Task: estimate the ML-HSE06 with spin–orbit coupling result for the junction between CdTe and Zn$_{0.1875}$Cd$_{0.8125}$Te, (110) orientation, at the in-plane lattice constant of CdTe (remark: this method failed a lab check).
Answer: ΔE$_c$ (Zn$_{0.1875}$Cd$_{0.8125}$Te relative to CdTe) 0.0 eV